Machine-learning estimates, not calculations

[ML-predicted HSE06] o-hafnium oxide in Pca2_1, substitutional Ca impurity at the Hf site paired with a substitutional F impurity at the O site (Ca_{Hf}–F_{O}): pair binding energy for (Ca_{Hf}–F_{O})^{3-} formed from Ca_{Hf}^{2-} + F_{O}^{-} (positive means attraction) = 0.32 eV